Estimated by a model fitted to DFT

Cmcm CrB(111) deposited on Pnma Sr2Ge(100) | estimated r²SCAN+rVV10 (remark: this method failed a lab check: work of separation) | work of separation 1.52 J/m²